{"formula": "AlMgLa3S7", "sg": "P63, hexagonal", "case": "Ga substitutional on Al (GaAl)", "xc": "ML-r2SCAN with HSE06 band edges", "remark": "further charges may be stable", "transition level above valence band (+1/0) [eV]": 0.05}
{"formula": "BaSe3", "sg": "P-421m, tetragonal", "case": "Cl substitutional on Se (ClSe)", "xc": "ML-HSE", "remark": "further charges may be stable", "transition level above valence band (+1/0) [eV]": 0.71}
{"formula": "Sc3LaSe6", "sg": "P21/m, monoclinic", "case": "Br substitutional on Se (BrSe)", "xc": "ML-HSE", "remark": "further charges may be stable", "transition level above valence band (+1/0) [eV]": 1.12}
{"formula": "Ag10Si4O13", "sg": "P-1, triclinic", "case": "Cl substitutional on O (ClO)", "xc": "ML-r2SCAN with HSE06 band edges", "remark": "further charges may be stable", "transition level above valence band (+1/0) [eV]": 1.56}